Surrogate-model predictions for possibly hypothetical materials:

ML-r²SCAN gives NbFe2Rh3 (space group C2/m) a solar absorptance α_s (opaque) of 37 %. ML-r²SCAN gives Ba2MgGe4Pt4N (space group Pmm2) a solar absorptance α_s (opaque) of 46 %. ML-r²SCAN gives V4SbRh2C2Se3S (space group P-6m2) a solar absorptance α_s (opaque) of 46 %. ML-r²SCAN gives CuAuZn6 (space group P-1) a solar absorptance α_s (opaque) of 26 %. ML-r²SCAN predicts that CoNi2Pt (space group I4/mmm) has a solar absorptance α_s (opaque) of 29 %. ML-r2SCAN+rVV10 gives Y16Ag8P21S3 (space group Pmmn) a solar absorptance α_s (opaque) of 58 %. ML-r²SCAN predicts that Ta3N2 (space group P31m) has a solar absorptance α_s (opaque) of 46 %. ML-r²SCAN gives Nb2AuAg (space group P4/mmm) a solar absorptance α_s (opaque) of 35 %.